{"compound": "Sc6Ga3Cu7O17", "space_group": "P-3m1", "method": "ML-r²SCAN", "electronic permittivity": 5.20}
{"compound": "hexagonal NiBa3Sb2O9", "space_group": "#194", "method": "ML-HSE", "electronic permittivity": 3.83}
{"compound": "cubic dicalcium silicide", "method": "ML-r²SCAN", "electronic permittivity": 9.9}
{"compound": "KHTeOF4", "space_group": "P21", "method": "ML-HSE", "electronic permittivity": 2.21}